Estimated by a model fitted to DFT

{"formula": "monoclinic zirconium(IV) oxide", "sg": "P2_1/c, #14", "case": "La(Zr)-Ba(Zr) associate", "xc": "ML-HSE06", "remark": "shallow levels aren't counted", "acceptor ionization energy (0/-) [eV]": 0.89}
{"formula": "rutile tin(IV) oxide", "case": "Ga(Sn)-As(O) associate", "xc": "surrogate HSE06", "Eb for EF at midgap (positive means attraction) [eV]": 2.52}